Estimated by a model fitted to DFT

We ran ML-predicted r²SCAN+rVV10 on Ta(110) on Sr-ended SrZrO3(010) (orthorhombic perovskite structure) (remark: this method failed a lab check: a work of adhesion's change between two substrates) and found that its ideal work of separation is 1.4 J/m^2.
When Pmmn Cu3Sn (100) on top of P-31m Ta2N (10-10) is calculated with ML-predicted r²SCAN+rVV10, the ideal work of separation is 3.1 J/m^2.
We ran ML-predicted r²SCAN+rVV10 on R-3m RbTmO2 (0001) on top of R-3m Th3N4 (0001) and found that its ideal work of separation is 0.3 J/m^2.
When P6/mmm VB2 (10-12) on top of Fm-3m PbS (100) is calculated with ML-predicted r²SCAN+rVV10 (remark: this method failed a lab check: work of separation), the ideal work of separation is 2.4 J/m^2.
We ran ML-predicted r²SCAN+rVV10 on Ce(111) on VB(111) (CrB structure) (remark: this method has passed no lab check, and failed one on pairs that react) and found that its ideal work of separation is 3.3 J/m^2.
We ran ML-predicted r²SCAN+rVV10 on Im-3m Cr (111) on top of Pm-3m LuPd (111) and found that its ideal work of separation is 3 J/m^2.
When the interface between Os (0001) and Mo-terminated A15-structured Mo3Si (001) is calculated with ML-predicted r²SCAN+rVV10 (remark: this method has passed no lab check, and failed one on pairs that react), the ideal work of separation is 4.4 J/m^2.
When Fm-3m Pt (111) on top of I-43m Li3NbO4 (110) is calculated with ML-predicted r²SCAN+rVV10 (remark: this method failed a lab check: work of separation), the ideal work of separation is 1 J/m^2.
We ran ML-predicted r²SCAN+rVV10 on Cmcm ZrSi (010) on top of P63/mmc Er (0001) and found that its ideal work of separation is 3 J/m^2.
When Pbcm PbO (100) on top of I4/mmm Sr4P2O (101) is calculated with ML-predicted r²SCAN+rVV10, the ideal work of separation is 0.6 J/m^2.
We ran ML-predicted r²SCAN+rVV10 on Im-3m Ir3Ge7 (110) on top of I-42d CuGaTe2 (110) (remark: this method failed a lab check: work of separation) and found that its ideal work of separation is 1.5 J/m^2.
When I4/mmm In (101) on top of P4/nmm NdSF (001) is calculated with ML-predicted r²SCAN+rVV10 (remark: this method failed a lab check: work of separation), the ideal work of separation is 0.6 J/m^2.
When P21/m ZrTe3(001) on Fm-3m SrCl2(110) is calculated with ML-predicted r²SCAN+rVV10 (remark: this method failed a lab check: work of separation), the ideal work of separation is 0.3 J/m^2.
We ran ML-predicted r²SCAN+rVV10 on Fm-3m Co (100) on top of P213 CoSi (110) and found that its ideal work of separation is 3.9 J/m^2.
We ran ML-predicted r²SCAN+rVV10 on Fm-3m Ag(110) on P4/nmm BiOBr(001) (remark: this method failed a lab check: work of separation) and found that its ideal work of separation is 0.5 J/m^2.
When I4/mcm Ta2B(101) on Pnma ThS2(001) is calculated with ML-predicted r²SCAN+rVV10 (remark: this method failed a lab check: work of separation), the ideal work of separation is 2.3 J/m^2.